Wherever a method is named below, the value is a machine-learned estimate of what it would give, not a calculation or measurement. Some random noise has been added.

Method: ML-r2SCAN; property: work of separation; structure: Pt(111) on baddeleyite-type ZrO2(001) with 0.60 ML of nitrogen where the two meet (remark: not checked against measurements); value: 0.3 J m-2.
Method: ML-r2SCAN+rVV10; property: separation energy per unit area (after relaxation, impurity kept on the side that minimizes the energy); structure: Al(111) on tetragonal zirconia-type HfO2(001) with 2/3 ML of boron where the two meet (remark: this method failed a lab check: a work of adhesion's change between two substrates); value: about 1.4 J m-2.
The ML-r2SCAN+rVV10 number for the separation energy per unit area (after relaxation, impurity kept on the side that minimizes the energy) of In(101) deposited over oxygen at 11.3 atoms per nm² on NaF(001) (remark: this method failed a lab check: a work of adhesion's change between two substrates) is about 0.43 J m-2.
System: Bi(0001) on VC(001) with sulfur impurities at 7.8e14 cm⁻² between them (remark: not checked against measurements); functional: ML-r2SCAN; relaxed work of adhesion: 0.1 J m-2.
Density functional theory with ML-r2SCAN+rVV10 puts the work of adhesion (energy per area to part the interface into relaxed surfaces, leaving the impurity where the energy is lower) for VN(110) covered first with 1.2e15 atoms/cm² of manganese and then with Cu(001) (remark: this method has passed no lab check, and failed one on pairs that react) at about 3.77 J m-2.
For a system consisting of Al-terminated Ti2AlN(0001) covered first with boron at a coverage of 0.45 ML and then with Ag(001) (remark: not checked against measurements), the ML-r2SCAN interfacial work of separation (both surfaces relaxed, impurity retained by the one that binds it more strongly) is about 1.2 J m-2.
For the impurity-modified work of separation of the interface between Tl(0001) and PtCoO2(11-20) containing titanium impurities at 1.0e15 cm⁻² (remark: this method has passed no lab check, and failed one on pairs that react), ML-r2SCAN+rVV10 yields about 1.6 J m-2.
The ML-r2SCAN+rVV10 data give the interfacial work of separation (both surfaces relaxed, impurity retained by the one that binds it more strongly) for the Pt(111)/PtCoO2(01-12) stack with 0.60 ML of hydrogen between the layers (remark: this method has passed no lab check, and failed one on pairs that react) as about 1.55 J m-2.
For Sb2O3(100) coated with Cu(001), with an amount of chlorine equivalent to 0.38 ML at the boundary (remark: not checked against measurements), the relaxed interfacial work of separation at the ML-r2SCAN level of theory is 0.2 J m-2.
The value we adopt for the ML-r2SCAN+rVV10 relaxed separation work of BaF2(111) coated with In(101), with an amount of carbon equivalent to 0.57 ML at the boundary (remark: this method failed a lab check: a work of adhesion's change between two substrates) is 0.5 J m-2.
For reference, the ML-r2SCAN impurity-modified work of separation for the La(111)/Al-terminated Ti3AlC2(0001) interface after the addition of an amount of sulfur equivalent to 1.44 ML (remark: not checked against measurements) is 0.2 J m-2.
Next is the Au(111)/YVO4(100) stack with 9.0e14 carbon atoms per square centimetre between the layers (remark: this method failed a lab check: a work of adhesion's change between two substrates), where ML-r2SCAN+rVV10 puts the impurity-modified work of separation at about 0.28 J m-2.
With the ML-r2SCAN+rVV10 functional, the relaxed interfacial work of separation for the Pt(111)/PdCoO2(01-12) junction incorporating aluminum at 0.47 monolayer coverage (remark: this method has passed no lab check, and failed one on pairs that react) works out to 2.7 J m-2.
With the ML-r2SCAN functional, the interfacial work of separation for the CuAu(101)/Ru-terminated RuSi(111) interface after the addition of an amount of sulfur equivalent to 1/4 ML (remark: not checked against measurements) works out to 1.05 J m-2.
